Properties predicted by machine learning for materials that may not exist (not simulated directly):

compound, symmetry, theory, predicted band-gap energy [eV]
Ba₄MgSi₂N₆, Fddd, ML-DFT-r2SCAN, 1.88
Ti₆NbAl₃, P2₁/m, ML-DFT-r2SCAN, 0.00
Sr₂GaRu₂VO₁₀, P1, ML-DFT-r2SCAN, 0.31
YGaMoO₆, P-31c, ML-DFT-r2SCAN, 2.44